Estimates for ideal, clean interfaces

cubic AcH$_2$(111) grown on cubic Ni$_3$Si(111) / ML-predicted r2SCAN+rVV10 / work of separation: 2.4 J/m²
P42/mnm TaO2(110) on R-3m NaTmS2(0001) / ML-predicted r2SCAN+rVV10 (remark: this method failed a lab check: work of separation) / work of separation: 0.5 J/m²
hexagonal Zr$_5$Al$_3$C(0001) grown on hexagonal YGa$_2$(11$\bar{2}$0) / ML-predicted r2SCAN+rVV10 / work of separation: 3 J/m²
cubic Li(100) grown on orthorhombic Ca$_3$Ti$_2$O$_7$(100) / ML-predicted r2SCAN+rVV10 (remark: this method failed a lab check: work of separation) / work of separation: 1 J/m²
Fm-3m Rh2P(110) on Pm-3m SrHg(111) / ML-predicted r2SCAN+rVV10 / work of separation: 2.1 J/m²
rhombohedral Bi$_2$GeTe$_4$(0001) grown on trigonal BaMg$_2$Bi$_2$(0001) / ML-predicted r2SCAN+rVV10 / work of separation: 0.4 J/m²
hexagonal LaCu$_2$(10$\bar{1}$0) grown on rhombohedral RbSmO$_2$(0001) / ML-predicted r2SCAN+rVV10 (remark: this method failed a lab check: work of separation) / work of separation: 0.4 J/m²
trigonal TiSe$_2$(0001) grown on monoclinic Ba$_2$TiO$_4$(010) / ML-predicted r2SCAN+rVV10 (remark: this method failed a lab check: work of separation) / work of separation: 0.4 J/m²
rhombohedral ZnSnF$_6$(01$\bar{1}$2) grown on tetragonal Ag$_2$BaGeS$_4$(110) / ML-predicted r2SCAN+rVV10 / work of separation: 0.4 J/m²
P42/mnm RuO2(110) on R-3m KLaS2(0001) / ML-predicted r2SCAN+rVV10 (remark: this method failed a lab check: work of separation) / work of separation: 0.5 J/m²
hexagonal LaZn$_5$(0001) grown on hexagonal Sc$_2$O$_2$S(0001) / ML-predicted r2SCAN+rVV10 (remark: this method failed a lab check: work of separation) / work of separation: 0.8 J/m²
cubic V$_3$Sb(110) grown on cubic Nb$_3$Al$_2$C(110) / ML-predicted r2SCAN+rVV10 / work of separation: 5.3 J/m²
cubic ZrMo$_2$(110) grown on orthorhombic Cr$_3$C(011) / ML-predicted r2SCAN+rVV10 / work of separation: 6 J/m²
I41/amd YSi2(001) on P42/mnm IrO2(110) / ML-predicted r2SCAN+rVV10 / work of separation: 3.4 J/m²
cubic Al(111) grown on cubic ZrRu(100) / ML-predicted r2SCAN+rVV10 / work of separation: 4.9 J/m²
cubic TiW(100) [bcc (100)] grown on cubic Ta(100) / ML-predicted r2SCAN+rVV10 / work of separation: 6.2 J/m²
cubic Cu(111) grown on orthorhombic BaCl$_2$(001) / ML-predicted r2SCAN+rVV10 (remark: this method failed a lab check: work of separation) / work of separation: 0.5 J/m²
cubic Ti$_3$AlN(110) grown on cubic Ge(110) / ML-predicted r2SCAN+rVV10 (remark: this method failed a lab check: work of separation) / work of separation: 4.3 J/m²
Fm-3m TaC(100) on P6/mmm CoSn(0001) / ML-predicted r2SCAN+rVV10 / work of separation: 3 J/m²
hexagonal HfB$_2$(10$\bar{1}$1) grown on rhombohedral CuCrO$_2$(11$\bar{2}$0) / ML-predicted r2SCAN+rVV10 (remark: this method failed a lab check: work of separation) / work of separation: 2.2 J/m²
Pm-3n V3Si(111) on C2/m NbTe2(20-1) / ML-predicted r2SCAN+rVV10 / work of separation: 2.4 J/m²
cubic PtSn$_2$(110) grown on hexagonal Pt$_2$Ge(10$\bar{1}$1) / ML-predicted r2SCAN+rVV10 / work of separation: 2.2 J/m²
Imma Zn2SnO4(100) [spinel (110)] on F-43m GaSb(110) / ML-predicted r2SCAN+rVV10 / work of separation: 1.3 J/m²
tetragonal BaO$_2$(110) grown on rhombohedral Sr$_3$P$_2$O$_8$(01$\bar{1}$5) / ML-predicted r2SCAN+rVV10 / work of separation: 0.8 J/m²
tetragonal BaS$_3$(101) grown on rhombohedral MgAl$_2$Se$_4$(0001) / ML-predicted r2SCAN+rVV10 / work of separation: 0.3 J/m²
rhombohedral MoB$_2$(10$\bar{1}$1) grown on cubic AcH$_2$(111) / ML-predicted r2SCAN+rVV10 / work of separation: 2.3 J/m²
cubic LaTe(100) grown on cubic MgO(100) / ML-predicted r2SCAN+rVV10 (remark: this method failed a lab check: work of separation) / work of separation: 0.4 J/m²
R-3m KErTe2(10-14) on P-62m CaP(10-10) / ML-predicted r2SCAN+rVV10 / work of separation: 0.9 J/m²
hexagonal YCu$_5$(10$\bar{1}$0) grown on TaN(10$\bar{1}$0) [P$\bar{6}$m2] / ML-predicted r2SCAN+rVV10 / work of separation: 2.5 J/m²
tetragonal MoSi$_2$(101) grown on trigonal TiTe$_2$(0001) / ML-predicted r2SCAN+rVV10 / work of separation: 0.8 J/m²
cubic YB$_6$(110) grown on orthorhombic ZrO$_2$(110) / ML-predicted r2SCAN+rVV10 (remark: this method failed a lab check: work of separation) / work of separation: 1.7 J/m²
P-62m Pt2Ge(10-10) on I41/a SrAu2O4(112) / ML-predicted r2SCAN+rVV10 (remark: this method failed a lab check: work of separation) / work of separation: 2.6 J/m²